Crystal	Space group	Theory	Remark	Result
amorphous silicon yttrium tantalum oxynitride (Y/(Si+Y+Ta) = 0.35, Ta/(Si+Y+Ta) = 0.17, N/(N+O) = 0.23)	-	an ML model of a learned potential	-	mass per unit volume 4.66 g cm⁻³
triclinic Tl2Al2O(PO4)2	P-1	ML-r2SCAN meta-GGA	-	mh 4.5 m0
Ga0.3125In0.6875As/GaSb grown on GaSb(110)	-	ML-HSE06+SOC	this method failed a lab check	barrier height for electrons going from In0.6875Ga0.3125As to GaSb 1.02 eV
amorphous SiO2/HfO2 with an oxide layer of 75% P and 25% Ca	-	ML-r2SCAN meta-GGA	a learned potential made the glass; this method failed a lab check; the HfO2 is largely crystalline	shift in threshold voltage -0.546 V